Surrogate-model predictions for real and hypothetical materials (not simulated directly).

Calculations on ZnGeFN (P1) with ML-hybrid DFT (HSE06) yield an optical anisotropy Δn of 0.334.